Within ML-DFT-r2SCAN, SnNb3Zr5Hf3C (Pnma) is found to have a reflectivity at the dip of 49 %. Within ML-DFT-r2SCAN, Zr3Ir2CuGa2Al (Amm2) is found to have a reflectivity at the dip of 50 %. Ca3Ag2Al (P4/mmm) was studied in ML-DFT-r2SCAN, where its reflectivity at the dip equals 46 %. Within ML-DFT-r2SCAN, Al8NiSc3 (R3m) is found to have a reflectivity at the dip of 53 %. Within ML-r2SCAN+rVV10, SnSiSe3 (P-31m) is found to have a reflectivity at the dip of 29 %. La2Te (I4/mmm) was studied in ML-DFT-r2SCAN, where its reflectivity at the dip equals 30 %. Rh4CoGa6Mg9 (C2) was studied in ML-DFT-r2SCAN, where its reflectivity at the dip equals 49 %. Within ML-r2SCAN+rVV10, ScGeSe (P-3m1) is found to have a reflectivity at the dip of 36 %. Within ML-r2SCAN+rVV10, Ba16ZnNi7Rh8 (R3m) is found to have a reflectivity at the dip of 44 %. Within ML-DFT-r2SCAN, Pd2Pt2MgCa (P-3m1) is found to have a reflectivity at the dip of 50 %. Within ML-DFT-r2SCAN, La2Mg3ZnSi4 (P-4m2) is found to have a reflectivity at the dip of 49 %. Within ML-DFT-r2SCAN, AuRhPd8Zn4La8 (Cmm2) is found to have a reflectivity at the dip of 42 %. Within ML-r2SCAN+rVV10, Ru3Cu2In3ZnBa4 (P-6m2) is found to have a reflectivity at the dip of 45 %. LaYIr (P21/c) was studied in ML-DFT-r2SCAN, where its reflectivity at the dip equals 38 %. Within ML-DFT-r2SCAN, Pu6As3SeS2 (C2/m) is found to have a reflectivity at the dip of 27 %. CrBa3N3 (P63/m) was studied in ML-DFT-r2SCAN, where its reflectivity at the dip equals 22 %. Within ML-DFT-r2SCAN, CoAlHoB8C2 (Pmmm) is found to have a reflectivity at the dip of 35 %. Sn4Ag3PdSr2 (P-4m2) was studied in ML-DFT-r2SCAN, where its reflectivity at the dip equals 34 %. Fe4NiAu5 (P4/mmm) was studied in ML-DFT-r2SCAN, where its reflectivity at the dip equals 51 %. Within ML-DFT-r2SCAN, Al4Ca3CuLa2 (P21/c) is found to have a reflectivity at the dip of 51 %. Within ML-DFT-r2SCAN, GaPtRh2Sc4 (R-3m) is found to have a reflectivity at the dip of 29 %. Pt7Cu4As6 (Im-3m) was studied in ML-DFT-r2SCAN, where its reflectivity at the dip equals 47 %. InTlSn (P-62c) was studied in ML-DFT-r2SCAN, where its reflectivity at the dip equals 73 %. Zr5Mn12V5Zn2 (Pmn21) was studied in ML-DFT-r2SCAN, where its reflectivity at the dip equals 50 %. Within ML-DFT-r2SCAN, CrMn2Ga (Fm-3m) is found to have a reflectivity at the dip of 40 %. In7Li2Na2SiB (P-4m2) was studied in ML-DFT-r2SCAN, where its reflectivity at the dip equals 58 %. Al4Pd3Ir (P4/mmm) was studied in ML-DFT-r2SCAN, where its reflectivity at the dip equals 29 %. Within ML-DFT-r2SCAN, GaAl3Au4La2 (P-4m2) is found to have a reflectivity at the dip of 48 %. Within ML-DFT-r2SCAN, PdIr2Hf2 (P4/mbm) is found to have a reflectivity at the dip of 44 %. Within ML-DFT-r2SCAN, IrCa3N3 (Cmcm) is found to have a reflectivity at the dip of 20 %. TiMoIn4 (I4/mcm) was studied in ML-DFT-r2SCAN, where its reflectivity at the dip equals 47 %. Within ML-DFT-r2SCAN, TaMgHf2C (P4/mmm) is found to have a reflectivity at the dip of 44 %.